Ti3Th5N2 (space group C2/m, No. 12)
functional: ML-r2SCAN
modulus of rigidity: 45.3 GPa

a-In13Ge38Se49
functional: ML-r2SCAN
remark: a learned potential made the glass
ε(0): 23.0